Rough figures, taken from calculations and perturbed at random

molybdenite (MoS2) (P6_3/mmc), Mo monovacancy neighboring substitutional W on the Mo site
functional: approximate HSE06
(0/-1) charge transition level above the VBM: 0.16 eV